According to ML-HSE06+SOC, the junction between InSb and AlAs, (001) orientation, at the in-plane lattice constant of InP (remark: this method failed a lab check) has a barrier height for electrons going from the first layer to the second layer of 0.2 eV. According to ML-HSE06+SOC, the junction between InP0.5625As0.4375 and ZnTe, (001) orientation, at the in-plane lattice constant of InP (remark: this method failed a lab check) has a barrier height for electrons going from the first layer to the second layer of 1.3 eV.